Crystal  Space group  Case  Theory  Result
MgAl2InB2NO7  P1  -  ML-r2SCAN  κ_L (avg., isotopically pure, 300 K, r2SCAN-BTE) 14.7 W/(m K)
ThPH  P-6m2  temperature: 300  ML-r2SCAN  κ_L (avg., isotopically pure, 300 K, r2SCAN-BTE) 28.6 W/(m K)
Cs2Sr2O3  C2/m  -  ML-r2SCAN  κ_L (avg., isotopically pure, 300 K, r2SCAN-BTE) 1.29 W/(m K)
Cu3GeO2(AsO4)2  P21/m  at 300 K  ML-r2SCAN  κ_L (isotopically pure) 2.51 W/(m K)